Estimates, from a fitted model

Columns: ML-estimated c lattice parameter [nm]; ML-estimated temperature of fusion [kelvins]; ML-estimated elastic modulus E [GPa]; ML-estimated volume per atom [Å³ per atom]
I4/mmm Gd(PdSn)2, 1.112 1551 81 21
hexagonal PrMgAl (P-62m, No. 189), 0.5010 1235 82 25
P6/mmm AlHSi, 0.515 972 96 16.1
tetragonal Br4H4InN (I41/a, No. 88), 1.039 484 16.4 21
rhombohedral MgYFeO4 (R-3m, No. 166), 1.632 1946 184 11.8
I-42d Al1.9In0.1PSb, 1.203 1520 93 24
hexagonal ErMgIn (P-62m, No. 189), 0.4178 1351 97 25
P4/mbm La2F2Mn, 0.774 1438 81 20
P41212 Tb2B5F21, 1.003 583 43.8 13.2
tetragonal Nd2Pd2Cd (P4/mbm, No. 127), 0.3609 1321 72 23
I4/mmm YNi2B2Ge, 0.999 1811 196 12.4
trigonal Ni2As3 (P-3m1, No. 164), 0.717 1070 141 15.3
tetragonal Fe(SnW)2 (P4/mbm, No. 127), 0.4664 1552 187 17.3
rhombohedral Yb3Sn2O2 (R-3m, No. 166), 1.907 1596 87 21
P-62m ZrAlB, 0.591 2336 300 14.0
hexagonal Tb3Al7Si5Rh3 (P63/mmc, No. 194), 1.075 1665 190 17.0